Estimates, from a fitted model

# ML-estimated Debye temperature [K]
HfAl0.48Mn2.52, 370
PrAs2Au4, 166
V2Pb1.8Zn0.2Se2O11, 278
Ru0.98Fe0.02S1.9, 543
FeAgTeSe4, 175
Ta2TiC2, 501